Surrogate-model predictions

TiAl<sub>3</sub>(001) [I4/mmm] on CuAl<sub>2</sub>(101) [I4/mcm]
functional: estimated r2SCAN+rVV10
work of separation W<sub>sep</sub>: 2.97 J/m²

LaN(100) with a BaSnF₆(10-10) overlayer
functional: estimated r2SCAN+rVV10
work of separation W<sub>sep</sub>: 1.06 J/m²

Ta<sub>2</sub>N(11-2-1) [P-31m] on IrO<sub>2</sub>(101) [P4<sub>2</sub>/mnm]
functional: estimated r2SCAN+rVV10
work of separation W<sub>sep</sub>: 4.85 J/m²

Nb<sub>3</sub>Pt(100) [Pm-3n] on Cr<sub>3</sub>C(011) [Pnma]
functional: estimated r2SCAN+rVV10
work of separation W<sub>sep</sub>: 5.23 J/m²

Pnma BaI2(100) on I4/mmm Ca4Bi2O(001)
functional: estimated r2SCAN+rVV10
work of separation W<sub>sep</sub>: 0.36 J/m²

MgSiAs<sub>2</sub>(100) [I-42d] on Ba<sub>3</sub>Nb<sub>2</sub>O<sub>8</sub>(0001) [R-3m]
functional: estimated r2SCAN+rVV10
work of separation W<sub>sep</sub>: 1.18 J/m²

Zr<sub>2</sub>Ni(110) [I4/mcm] on SrSb<sub>2</sub>O<sub>6</sub>(11-20) [P-31m]
functional: estimated r2SCAN+rVV10
remark: this method failed a lab check: work of separation
work of separation W<sub>sep</sub>: 4.76 J/m²

TiAl(101) on N-ended Ta2N(11−21) (ε-Fe2N structure)
functional: estimated r2SCAN+rVV10
remark: this method has passed no lab check, and failed one on pairs that react
work of separation W<sub>sep</sub>: 3.38 J/m²

P63/mcm Y5Si3(0001) on P6/mmm LaCu2(0001)
functional: estimated r2SCAN+rVV10
work of separation W<sub>sep</sub>: 2.7 J/m²

Rh<sub>2</sub>P(100) [Fm-3m] on Al(110) [Fm-3m]
functional: estimated r2SCAN+rVV10
work of separation W<sub>sep</sub>: 5.24 J/m²

TiAl(101)/Mo<sub>2</sub>N(101)
functional: estimated r2SCAN+rVV10
remark: this method has passed no lab check, and failed one on pairs that react
work of separation W<sub>sep</sub>: 4.21 J/m²

Pm-3m NiAl(110) on Pm-3n Nb3Au(100)
functional: estimated r2SCAN+rVV10
work of separation W<sub>sep</sub>: 3.57 J/m²